| compound | space group | functional | m_e* [m0] |
|---|---|---|---|
| strontium gallium nitride Sr₃GaN₃ | R3m | ML-r²SCAN, without spin-orbit coupling, over all directions | 0.28 |
| BaSrGdBiO₅ | Cmc2₁ | ML-r2SCAN | 0.74 |